Formula	Symmetry	Functional	Remark	Result
LaScO3/KTaO3 grown on PrScO3(001)	-	an ML model of a dielectric-dependent hybrid + SOC	this method failed a lab check	ΔEv (LaScO3 relative to KTaO3) -0.03 eV
Cd6P10Au7I11	R3	ML-DFT-HSE06	-	estimated electronic band gap 2.11 eV